ML estimates for materials that may not exist (not simulated directly)

Calculations on KAg2TaO4 (space group P-1) with ML-r²SCAN shifted to the HSE06 gap yield a long-wavelength birefringence of 0.06. Calculations on tetragonal Br3Fr2I (space group P-421m, No. 113) with ML-r²SCAN+rVV10 shifted to the HSE06 gap yield a long-wavelength birefringence of 0.5. Calculations on KTl2LaCl6 (space group P21/c) with ML-r²SCAN shifted to the HSE06 gap + spin-orbit coupling yield a long-wavelength birefringence of 0.018. With ML-r²SCAN shifted to the HSE06 gap, we obtain for orthorhombic LiO6P2Rb (space group Fdd2, No. 43) a long-wavelength birefringence of 0.014. With ML-r²SCAN shifted to the HSE06 gap, we obtain for Tm2Sc3InTe6S3 (space group Cm) a long-wavelength birefringence of 0.18. With ML-r²SCAN+rVV10 shifted to the HSE06 gap, we obtain for Ca3O(OH)4 (space group P-3m1) a long-wavelength birefringence of 0.015. Calculations on CsAgPuTe3 (space group Cmcm) with ML-r²SCAN+rVV10 shifted to the HSE06 gap yield a long-wavelength birefringence of 0.8. With ML-r²SCAN+U shifted to the HSE06 gap, we obtain for monoclinic magnesium calcium indium oxide (MgCa2InO6) (space group C2/c, No. 15) a long-wavelength birefringence of 0.3. Calculations on triclinic Ba5I8O48Ra15 (space group P1, No. 1) with ML-r²SCAN shifted to the HSE06 gap yield a long-wavelength birefringence of 0.012. Calculations on trigonal thallium zinc mercury fluoride (Tl3ZnHg2F9) (space group P-3m1, No. 164) with ML-r²SCAN shifted to the HSE06 gap yield a long-wavelength birefringence of 0.0018. With ML-r²SCAN+rVV10 shifted to the HSE06 gap, we obtain for monoclinic H6OS6V4 (space group Cc, No. 9) a long-wavelength birefringence of 0.4. Calculations on monoclinic ruthenium tungsten oxide (RuW2O8) (space group C2/m, No. 12) with ML-r²SCAN+rVV10 shifted to the HSE06 gap yield a long-wavelength birefringence of 0.6. Calculations on orthorhombic rubidium beryllium scandium selenide (RbBeScSe3) (space group Cmcm, No. 63) with ML-r²SCAN shifted to the HSE06 gap yield a long-wavelength birefringence of 0.20. Calculations on triclinic C12H34N2Nd2O26V4 (space group P-1, No. 2) with ML-r²SCAN+rVV10 shifted to the HSE06 gap yield a long-wavelength birefringence of 0.08. With ML-r²SCAN shifted to the HSE06 gap, we obtain for monoclinic strontium tin oxide (Sr2SnO3) (space group P21/c, No. 14) a long-wavelength birefringence of 0.08. Calculations on ZrHg3Se5 (space group R3m) with ML-r²SCAN+rVV10 shifted to the HSE06 gap yield a long-wavelength birefringence of 0.25. Calculations on rhombohedral NaScSeTe (space group R3m, No. 160) with ML-r²SCAN+rVV10 shifted to the HSE06 gap yield a long-wavelength birefringence of 0.26. Calculations on orthorhombic magnesium titanium oxide (Mg6TiO8) (space group Cmcm, No. 63) with ML-r²SCAN shifted to the HSE06 gap yield a long-wavelength birefringence of 0.024. Calculations on K3ZrF7 (space group P63/mmc) with ML-r²SCAN shifted to the HSE06 gap yield a long-wavelength birefringence of 0.007. Calculations on MnIn2Cl2F2 (space group I-4) with ML-r²SCAN+U shifted to the HSE06 gap yield a long-wavelength birefringence of 0.10. Calculations on Ag2RuO4 (space group Pnma) with ML-r²SCAN shifted to the HSE06 gap yield a long-wavelength birefringence of 0.22. With ML-r²SCAN+rVV10 shifted to the HSE06 gap, we obtain for tetragonal radium hafnium sulfide (RaHfS3) (space group I4/mcm, No. 140) a long-wavelength birefringence of 0.012. With ML-r²SCAN+rVV10 shifted to the HSE06 gap, we obtain for monoclinic mercury zirconium bromide (HgZr2Br4) (space group C2/m, No. 12) a long-wavelength birefringence of 0.8. Calculations on Rb4Ba2TeP4 (space group Cc) with ML-r²SCAN+rVV10 shifted to the HSE06 gap yield a long-wavelength birefringence of 0.25. Calculations on orthorhombic K2LiNd4O12Pb2 (space group Cmc21, No. 36) with ML-r²SCAN+U shifted to the HSE06 gap yield a long-wavelength birefringence of 0.10. With ML-r²SCAN+rVV10 shifted to the HSE06 gap, we obtain for rhombohedral As3Ba8Br4P (space group R-3m, No. 166) a long-wavelength birefringence of 0.023. With ML-r²SCAN+rVV10 shifted to the HSE06 gap, we obtain for monoclinic lithium lanthanum protactinium telluride (Li11La3PaTe12) (space group Cc, No. 9) a long-wavelength birefringence of 0.03. Calculations on Li8HfS6 (space group R-3) with ML-r²SCAN shifted to the HSE06 gap yield a long-wavelength birefringence of 0.023. With ML-r²SCAN+U shifted to the HSE06 gap, we obtain for Sm2InMoO6 (space group Pc) a long-wavelength birefringence of 0.05. Calculations on orthorhombic AsLiMnS4 (space group Pnma, No. 62) with ML-r²SCAN+U shifted to the HSE06 gap yield a long-wavelength birefringence of 0.19. With ML-r²SCAN+rVV10 shifted to the HSE06 gap, we obtain for monoclinic Cl2Se2Zr (space group C2/m, No. 12) a long-wavelength birefringence of 0.25. With ML-r²SCAN shifted to the HSE06 gap, we obtain for Na2UHfN4 (space group P2/m) a long-wavelength birefringence of 0.6.